Estimates only: a machine-learned model predicted what each named method would give, and no value below is a calculation or measurement. Some random noise has been added.

The pair dissociation energy (energy needed to split the neutral pair into isolated neutral defects) that surrogate HSE06 assigns to the 1NN complex of a substitutional Pt atom with substitutional Mn on the Si site in Si (Fd-3m) is about 1.15 eV.
The surrogate HSE06 data give the pairwise binding energy for substitutional Al on the Si site and an interstitial Cu atom side by side in SiGe (remark: all defects neutral) as about 1.7 eV.
For an extra F atom between lattice sites at the interface that Ge(001) forms with In (remark: an idealized interface), the segregation energy (dopant energy at the best interface site minus that inside the semiconductor) at the surrogate r2SCAN level of theory is -1.6 eV.
Here the relaxed separation energy per unit area for the Fe(110)-on-Pt-ended delafossite-type PtCoO2(0001) interface carrying 1/4 ML of F (remark: not checked against measurements) is given by surrogate r2SCAN as 3.13 J/m².
Method: surrogate HSE06; property: neutral complex binding energy; structure: a pair of adjacent defects in BN (F-43m) comprising the V_N defect and Mo occupying one B site; value: 3.7 eV.
At the surrogate r2SCAN+rVV10 level, the work of adhesion (energy per area to part the interface into relaxed surfaces, leaving the impurity where the energy is lower) for In(101) in contact with Al-ended aluminium diboride-type AlB2(0001) across an interface containing a sheet density of 1.3e15 Cl atoms per cm² (remark: this method has passed no lab check, and failed one on pairs that react) is about 0.30 J/m².
